Calculated results with some random noise added

The first-neighbour pair formed by a single Ca atom replacing Al and substitutional Ge on the Al site in wurtzite AlN (P63mc) was studied in approximate HSE06, where its reaction energy gain for Ca_Al(0) + Ge_Al(+1) → Ca_Al–Ge_Al(+1) equals 0.2 eV.